ML estimates for possibly hypothetical materials (not calculations):

ML-DFT (r2SCAN) run on NiPdP (P-62m, hexagonal) finished: bulk resistivity at room temperature = 46 μΩ-cm